{"formula": "junction between AlGaSb (Al content 12.5%) and In0.5625Ga0.4375As0.875Sb0.125 (substrate: GaSb(001))", "xc": "ML-HSE06 + SOC", "remark": "this method failed a lab check", "electron barrier from the first layer into the second [eV]": -0.9}
{"formula": "junction between Ga0.5Al0.5P0.5625Sb0.4375 and AlAsSb (Sb content 81.25%) (substrate: GaSb(110))", "xc": "ML-HSE06 + SOC", "remark": "this method failed a lab check", "electron barrier from the first layer into the second [eV]": 0.6}
{"formula": "junction between ZnS0.3125Se0.5Te0.1875 and MgS (substrate: Ge(110))", "xc": "ML-HSE06 + SOC", "remark": "this method failed a lab check", "electron barrier from the first layer into the second [eV]": 0.6}
{"formula": "AlAs0.375Sb0.625/In0.3125Al0.375Ga0.3125P on In0.75Al0.25P(001)", "xc": "ML-HSE06 + SOC", "remark": "this method failed a lab check", "electron barrier from the first layer into the second [eV]": -0.1}
{"formula": "junction between HgMgTe (Hg content 6.25%) and CdSeTe (Te content 81.25%) (substrate: In0.5Ga0.5Sb(001))", "xc": "ML-HSE06 + SOC", "remark": "this method failed a lab check", "electron barrier from the first layer into the second [eV]": -1.0}
{"formula": "In0.1875Al0.125Ga0.6875As/Al0.25Ga0.75As0.5P0.5 on GaSb(001)", "xc": "ML-HSE06 + SOC", "remark": "this method failed a lab check", "electron barrier from the first layer into the second [eV]": 0.3}
{"formula": "junction between In0.125Ga0.875As0.125P0.875 and AlP (substrate: GaP(001))", "xc": "ML-HSE06 + SOC", "remark": "this method failed a lab check", "electron barrier from the first layer into the second [eV]": -0.6}
{"formula": "In0.9375Ga0.0625As/GaAs0.125Sb0.875 on InAs(001)", "xc": "ML-HSE06 + SOC", "remark": "this method failed a lab check", "electron barrier from the first layer into the second [eV]": 0.7}
{"formula": "junction between InAlSb (In content 18.75%) and InAlAs (In content 68.75%) (substrate: InAs(001))", "xc": "ML-HSE06 + SOC", "remark": "this method failed a lab check", "electron barrier from the first layer into the second [eV]": -1.0}
{"formula": "junction between GaAsSb (Sb content 6.25%) and In0.1875Al0.1875Ga0.625As (substrate: GaAs(001))", "xc": "ML-HSE06 + SOC", "remark": "this method failed a lab check", "electron barrier from the first layer into the second [eV]": 0.0}
{"formula": "In0.125Ga0.875As/In0.3125Al0.1875Ga0.5As on AlP(110)", "xc": "ML-HSE06 + SOC", "remark": "this method failed a lab check", "electron barrier from the first layer into the second [eV]": -0.1}
{"formula": "junction between InGaAs (In content 62.5%) and Al0.0625Ga0.9375As0.4375P0.5625 (substrate: InP(001))", "xc": "ML-HSE06 + SOC", "remark": "this method failed a lab check", "electron barrier from the first layer into the second [eV]": 0.6}
{"formula": "junction between In0.375Ga0.625As0.3125P0.6875 and SiGe (Ge content 25%) (substrate: GaAs(001))", "xc": "ML-HSE06 + SOC", "remark": "this method failed a lab check", "electron barrier from the first layer into the second [eV]": -0.5}
{"formula": "junction between In0.6875Al0.0625Ga0.25As and InAlAs (In content 75%) (substrate: InP(110))", "xc": "ML-HSE06 + SOC", "remark": "this method failed a lab check", "electron barrier from the first layer into the second [eV]": 0.2}
{"formula": "junction between AlGaAs (Al content 43.75%) and GaAsP (P content 37.5%) (substrate: Al0.3125Ga0.6875As(001))", "xc": "ML-HSE06 + SOC", "remark": "this method failed a lab check", "electron barrier from the first layer into the second [eV]": -0.2}
{"formula": "junction between AlGaSb (Al content 12.5%) and InGaSb (In content 25%) (substrate: GaAs(001))", "xc": "ML-HSE06 + SOC", "remark": "this method failed a lab check", "electron barrier from the first layer into the second [eV]": -0.1}
{"formula": "junction between HgZnS (Hg content 62.5%) and ZnSe (substrate: Ge(110))", "xc": "ML-HSE06 + SOC", "remark": "this method failed a lab check", "electron barrier from the first layer into the second [eV]": 1.2}
{"formula": "junction between GeSn (Sn content 3.125%) and ZnSe (substrate: GaAs(001))", "xc": "ML-HSE06 + SOC", "remark": "this method failed a lab check", "electron barrier from the first layer into the second [eV]": 0.1}
{"formula": "junction between AlGaAs (Al content 50%) and GaAsSb (Sb content 12.5%) (substrate: InP(001))", "xc": "ML-HSE06 + SOC", "remark": "this method failed a lab check", "electron barrier from the first layer into the second [eV]": -0.5}
{"formula": "junction between ZnO and InAlN (In content 18.75%) (substrate: In0.25Al0.75N(10−10))", "xc": "ML-HSE06 + SOC", "remark": "this method failed a lab check", "electron barrier from the first layer into the second [eV]": 0.6}
{"formula": "Cd0.125Zn0.875O/GaN on ZnO(0001)", "xc": "ML-HSE06 + SOC", "remark": "this method failed a lab check", "electron barrier from the first layer into the second [eV]": 0.6}
{"formula": "junction between InGaN (In content 37.5%) and InGaN (In content 18.75%) (substrate: GaN(0001))", "xc": "ML-HSE06 + SOC", "remark": "this method failed a lab check", "electron barrier from the first layer into the second [eV]": 0.4}
{"formula": "junction between In0.9375Al0.0625As0.5625P0.4375 and Al0.125Ga0.875As0.0625Sb0.9375 (substrate: GaAs0.0625Sb0.9375(001))", "xc": "ML-HSE06 + SOC", "remark": "this method failed a lab check", "electron barrier from the first layer into the second [eV]": 0.6}
{"formula": "junction between SiGe (Ge content 96.875%) and Al0.5625Ga0.4375As0.875P0.125 (substrate: GaAs(001))", "xc": "ML-HSE06 + SOC", "remark": "this method failed a lab check", "electron barrier from the first layer into the second [eV]": 0.2}